Note: every value here is a machine-learned estimate of the named method's result; none was calculated or measured. Some random noise has been added.

For C on Si's site next to Li on Si's site in diamond cubic Si (Fd-3m), we find the estimated DFT-HSE06 binding energy (> 0 is attractive) for neutral pair from neutral constituents to be 1.4 eV.
Estimated DFT-HSE06 | a vacancy–Se defect pair (V_Si–Se_Ge) in zinc-blende SiGe (long-range-ordered alloy) | binding energy for neutral defects (positive if bound) | 2.8 eV
Modelling a defect pair of a B atom occupying a Zn lattice site and a Li interstitial defect in wurtzite ZnO (P6₃mc, no. 186) with estimated DFT-HSE06, one finds that the pairing energy (neutral defects, isolated defects minus complex) is about 0.93 eV.
Estimated interfacial work of separation for the bismuth(0001)-on-gallium nitride (10-10) interface carrying B impurities at 1.3e15 cm⁻² (remark: not checked against measurements) (estimated DFT-r2SCAN): about 0.4 J/m².
For reference, the estimated DFT-HSE06 E$_{bind}$ (positive = bound) for neutral defects for a defect pair of the vanadium interstitial and Re at the Hf position in orthorhombic HfO$_{2}$ (Pca2$_{1}$) is 6.0 eV.
In the estimated DFT-r2SCAN description of ruthenium(0001) deposited over F at a dose of 1.1e15 cm^-2 on Al2SiO5(001) (remark: not checked against measurements), the work of separation is about 0.9 J/m².
[estimated DFT-HSE06] The total vacancy-dopant binding energy for the vacancy-dopant cluster C2N2V in diamond-cubic Ge (No. 227) (remark: all defects neutral) is 4.43 eV.
For the N_Si substitutional defect at the buried interface of Yb3Si5-covered SiGe(001) (remark: an idealized interface), the dopant segregation energy (positive if the dopant prefers the semiconductor interior to every interface site) at the estimated DFT-r2SCAN level of theory is -3.6 eV.
Going by estimated r2SCAN+rVV10, the relaxed work of separation for a film of lead(001) on tantalum disilicide (10-11) with 1.22 ML of O at the interface (remark: this method has passed no lab check, and failed one on pairs that react) should be 0.47 J/m².
The binding energy of the complex for neutral pair from neutral constituents (energy released on pairing) that estimated DFT-HSE06 assigns to Co on Si's site next to interstitial H in zinc-blende SiGe (F-43m, an ordered alloy) is 2.4 eV.
The table lists the estimated DFT-HSE06 association energy (energy released on pairing) for neutral defects for the Cl–Ti complex (Cl_{O}–Ti_{Cu}) in cuprite Cu2O as about 0.4 eV.
For the aluminum(001)/rutile-type titanium dioxide (110) interface with C impurities at 1.3e15 cm⁻² (remark: this method failed a lab check: a work of adhesion's change between two substrates), the impurity-modified work of separation expected from estimated r2SCAN+rVV10 is about 1.22 J/m².
Checked the estimated DFT-r2SCAN interfacial segregation energy (energy at the preferred interface site, taking the semiconductor interior as zero) for an interface between Nb3Au2 and germanium(111) containing an extra H atom between lattice sites (remark: an idealized interface) and got -1.05 eV.
Using estimated DFT-r2SCAN, we find that the relaxed separation work for an overlayer of niobium(110) on magnesium titanate (10-14) with Mn at 10.7 atoms per nm² at the buried interface (remark: not checked against measurements) is 1.7 J/m².
